These calculated values have been blurred a little, so none is exact.

Property: metastable transition level above valence band (+2/+1); system: Y on Ca's site next to interstitial H in CaF2 (Fm-3m) (remark: Y_Ca–H_i(+2) is lower with its parts further apart); approximate DFT-HSE06 value: 5.8 eV.
The segregation energy (from the interior of GaN) for interfacial Si occupying Al or Ga lattice sites in the AlN/GaN(0001) heterostructure (impurity sheet density 0.71×10¹⁴ cm⁻²), according to approximate DFT-r2SCAN, is about 0.30 eV.
For a system consisting of a defect pair of a germanium substitutional on gallium and a germanium substitutional on gallium (Ge(Ga)–Ge(Ga)) in beta-Ga2O3 (#12), the approximate DFT-HSE06 binding energy (positive if they attract) (Fermi level at mid-gap) is -0.6 eV.
Approximate DFT-HSE06 puts the migration barrier (in all three dimensions) for interstitial ruthenium (Ru(i)) diffusion in zinc-blende GaP (q = +2) (remark: At the highest saddle the closed shell isn't the lowest electronic state; If the spin changes on the way, to 2 unpaired electrons, the barrier in r2SCAN in the smaller cell could be as low as 1.57 eV) at about 2.0 eV.
Approximate DFT-r2SCAN puts the energy relative to the main interface site (in place of P, in the second atomic layer of InP) for interfacial C occupying As or P lattice sites in the In0.5Ga0.5As/InP(001) heterostructure (impurity sheet density 1.43×10¹⁴ cm⁻²) at 0.1 eV.
Note that the approximate dielectric-dependent hybrid with spin–orbit coupling hole barrier from the first layer into the second for the KTaO3/AgNbO3 heterojunction, coherently strained to (001)-oriented AgNbO3 is about -0.93 eV.
Turning to Ga migration by the vacancy mechanism in W (Im-3m, bcc, on W's site, paired with a vacancy of W), the approximate DFT-r2SCAN vacancy formation energy amounts to 4.0 eV.
The approximate DFT-HSE06 data give the metastable transition level below conduction band (+3/+2) for a nitrogen substitutional on oxygen (N(O)) in ZrSiO4 (#141) as about 6.0 eV.
Using approximate DFT-r2SCAN, we find that the segregation energy (from the interior of Si) for B substituting for Ge or Si at the Ge/Si(110) heterointerface (impurity sheet density 1.59×10¹⁴ cm⁻²) is -0.38 eV.
We report the approximate DFT-r2SCAN partition energy (inside In0.5Al0.5As less inside In0.5Ga0.5As) for Mn substituting for Al, Ga or In at the In0.5Al0.5As/In0.5Ga0.5As(001) interface (impurity sheet density 1.44×10¹⁴ cm⁻²) as about 0.10 eV.
Going by approximate DFT-HSE06, the migration barrier (in all three dimensions) for vacancy-assisted diffusion of substitutional phosphorus on silicon sites in 3C-SiC (q = +1) (remark: In r2SCAN the search met a form with two or more host atoms on other elements' sites, 3.4 eV under the path's top; The program warned of excitonic_instability at the lowest form or on the highest hop, so an electronic state may not be the lowest; At the highest saddle the closed shell isn't the lowest electronic state; If the spin changes on the way, to 2 unpaired electrons, the barrier in r2SCAN could be as low as 5.68 eV; If the spin changes on the way, to 2 unpaired electrons, the barrier in HSE06 could be as low as 6.40 eV) should be about 7.39 eV.
The predicted electron barrier from the first layer into the second for the Al0.6875Ga0.3125As0.1875Sb0.8125/InAs heterojunction, coherently strained to (001)-oriented InAs, using approximate HSE06 with spin–orbit coupling, is about -1.3 eV.
Next is substitutional As on Ge site 6 (1 Ti, 1 Ge and 2 Si neighbors) in plane 1 of the amorphous Ti0.50(Si,Ge)0.50/Si0.5Ge0.5 contact (wide sample 6), where approximate r2SCAN (VASP, relaxed) puts the segregation energy from the bulk at -1.4 eV.
Q: What is the approximate DFT-r2SCAN transition level above valence band (+2/+1) for Se on P's site next to Sn on In's site in zinc-blende InP (F-43m)? A: about 0.7 eV.
We consider a defect pair of a missing zinc atom and a missing zinc atom (V(Zn)–V(Zn)) in sphalerite ZnSe (remark: v_Zn–v_Zn(0) can rearrange into a lower defect; the host may rearrange around v_Zn–v_Zn(0); v_Zn–v_Zn can rearrange into a lower defect; the host may rearrange around v_Zn(+1)), for which the approximate DFT-HSE06 binding energy (positive if they attract) (Fermi level at the valence band's top) is 1.5 eV.
For the 4H-SiC (000-1)–TaRh3 interface (remark: this method failed its lab check), we find the approximate r2SCAN with HSE06 band edges electron barrier to be 0.80 eV.
For ScOBr on In2Se3-tet, we find the approximate r2SCAN+rVV10 with HSE06 band edges electron barrier from the lower sheet into the upper to be about 0.94 eV.
In this work, the hole barrier from the lower sheet into the upper for a Mo0.25W0.75Se2/SnSe2 van der Waals heterostructure (remark: this method failed a lab check: barrier for holes) at the approximate r2SCAN+rVV10 with HSE06 band edges level is -1.32 eV.
